Estimates for ideal, clean interfaces

1. Ir2P(111)/Pd(111): ML-r2SCAN+rVV10 work of separation 3.58 J/m²
2. TaNi2(001)/CaAg(111): ML-r2SCAN+rVV10 work of separation 2.64 J/m²
3. Pd(001)–Y-terminated YB2(11−21) (aluminium diboride type) interface: ML-r2SCAN+rVV10 (remark: this method has passed no lab check, and failed one on pairs that react) work of separation 3.67 J/m²
4. I4/mcm Cr5B3(101) on Pnma SrRuO3(100): ML-r2SCAN+rVV10 work of separation 3.57 J/m²
5. Al(110)/K2SnCl6(100): ML-r2SCAN+rVV10 (remark: this method failed a lab check: work of separation) work of separation 0.32 J/m²
6. ZnCl2(100)/MgTe2O5(010): ML-r2SCAN+rVV10 work of separation 0.91 J/m²
7. P63/mmc Hf(10-10) on P63/mmc K3Sb(0001): ML-r2SCAN+rVV10 (remark: this method failed a lab check: work of separation) work of separation 0.84 J/m²
8. Cr(110)–Mo2B(101) (CuAl2 type) interface: ML-r2SCAN+rVV10 (remark: this method has passed no lab check, and failed one on pairs that react) work of separation 4.3 J/m²
9. CuZn(110)–NbSi2(0001) (C40 type) interface: ML-r2SCAN+rVV10 (remark: this method has passed no lab check, and failed one on pairs that react) work of separation 3.15 J/m²
10. Sn(110)/FeCo(110): ML-r2SCAN+rVV10 work of separation 2.71 J/m²
11. Pm-3n Nb3Sn(110) on P21/m TiS3(001): ML-r2SCAN+rVV10 (remark: this method failed a lab check: work of separation) work of separation 3.53 J/m²
12. RuAl(111)/YVO4(100): ML-r2SCAN+rVV10 (remark: this method failed a lab check: work of separation) work of separation 1.38 J/m²